TmRu in Pm-3m | ML-DFT-r2SCAN | bulk modulus B 134 GPa
β-(AlₓGa₁₋ₓ)₂O₃ (x = 0.375)/β-(AlₓGa₁₋ₓ)₂O₃ (x = 0.75) interface on a (001) β-Al₁.₂₅In₀.₅Ga₀.₂₅O₃ substrate | an ML model of a dielectric-dependent hybrid + SOC (remark: this method failed a lab check) | conduction band lineup (second layer measured from the first layer) 0.63 eV
BN (100) [F4̄3m] grown on AlInP₂ (100) [P4̄m2] [zincblende (110)] | ML-r2SCAN+rVV10 (remark: this method failed a lab check) | ideal work of separation 1.83 J/m²
amorphous Si50Y40Ti10 oxide | ML-DFT-r2SCAN (remark: a learned potential made the glass) | predicted electronic band gap taking tail states into account 3.45 eV